Output of a DFT surrogate for possibly hypothetical materials (not simulated directly)

amorphous Zn50Pt50 oxide; ML-r2SCAN meta-GGA (remark: a learned potential made the glass); static dielectric constant 14